Estimates only: a machine-learned model predicted what each named method would give, and no value below is a calculation or measurement. Some random noise has been added.

In surrogate HSE06, the pair dissociation energy (energy needed to split the neutral pair into isolated neutral defects) associated with Sb at a site normally held by Si and In substituting for Si in adjacent positions in the SiC (F-43m) lattice is about 1.9 eV.
For the first-neighbour pair formed by Pt substituting for Si and the Zn-on-Si substitution in SiGe, ordered as zinc blende (the real alloy is random), the neutral-state binding energy expected from surrogate HSE06 is about 0.4 eV.
Surrogate r2SCAN predicts the segregation energy (best interface site versus semiconductor bulk, negative values favour pile-up) for the Co_i defect at the interface that SiGe(110) forms with Cu (fcc) (remark: an idealized interface) to be -1.4 eV.
The neutral-pair binding energy (positive when the pair is more stable than its separate neutral parts) obtained with surrogate HSE06 for the nearest-neighbour configuration of the Zn interstitial and an extra N atom between lattice sites in 3C-SiC is 2.5 eV.
The predicted pair binding energy (energy of the isolated neutral defects minus that of the neutral pair) for a defect pair in ZnTe (F-43m) with the Mo-on-Zn substitution next to one F atom in place of a host Te atom, using surrogate HSE06, is 0.6 eV.
The entry for vanadium on the Ge sublattice paired with one B atom in place of a host Ge atom at nearest-neighbour distance in SiGe, ordered as zinc blende (the real alloy is random) records the surrogate HSE06 binding energy (energy released when two neutral defects form a neutral pair) as 1.2 eV.
